Estimated by a model fitted to DFT

estimated HSE06 run on w-aluminium nitride, vanadium in an interstitial position next to a Mo dopant on an Al site (remark: shallow levels aren't counted) finished: transition level above valence band (+5/+4) = 0.49 eV
ML-HSE06 run on HfO2 (Pca21), nearest-neighbor pair of Ti in place of one Hf atom and an In atom occupying a Hf site (remark: shallow levels aren't counted) finished: ε(-1/-2) above the valence band maximum = 3.95 eV
ML-HSE06 run on monoclinic ZrO2, Be on Zr's site next to interstitial Na (remark: shallow levels aren't counted) finished: (+2/+1) level measured from the valence band maximum = 0.54 eV
ML-HSE06 run on HfZrO4 (Pc), lanthanum in place of one zirconium atom next to a magnesium atom occupying a zirconium site, an ordered alloy (remark: shallow levels aren't counted) finished: E(+2/+1) − E_VBM = 0.4 eV